Estimated by a model fitted to DFT

crystal & symmetry & case & functional & remark & result \\
\hline
monoclinic ZrO2 & - & substitutional Ti on the Zr site paired with I at a site normally held by O at nearest-neighbour distance & ML-HSE06 & shallow levels aren't counted & ε(+5/+3) − E_V 0.37 eV \\
beta-Ga2O3 & - & extra H atom between lattice sites with a single P atom replacing O as its nearest neighbour & surrogate HSE06 & shallow levels aren't counted & thermodynamic charge transition level (+4/+2) from the valence band 1.51 eV \\
baddeleyite-type HfO2 & - & extra, interstitial Mn atom beside a H atom at an interstitial site & surrogate HSE06 & shallow levels aren't counted & (0/-1) level measured from the valence band maximum 4.32 eV \\
InGaZnO4 & P2/m & Nb on In's site next to a vacancy of Ga, an ordered alloy & estimated HSE06 & shallow levels aren't counted & ε(0/-1) above the valence band maximum 1.17 eV \\
bixbyite In2O3 & - & Si on In's site next to interstitial In & ML-predicted HSE06 & shallow levels aren't counted & +4/+2 level, VBM-referenced 1.86 eV \\
theta-Al2O3 & C2/m & W on the Al site next to an extra, interstitial Co atom & ML-predicted HSE06 & shallow levels aren't counted & thermodynamic +1/0 level above the valence band 4.82 eV \\
bulk hexagonal BN & - & La at a site normally held by B in the first coordination shell of substitutional B on the N site & ML-predicted HSE06 & shallow levels aren't counted & location of ε(+3/+2) above the valence band edge 0.62 eV \\
HfZrO4 & Pc & vacancy left by a missing Hf atom paired with a single Hf vacancy at nearest-neighbour distance, an ordered alloy & ML-predicted HSE06 & shallow levels aren't counted & -3/-4 level relative to the VBM 2.1 eV \\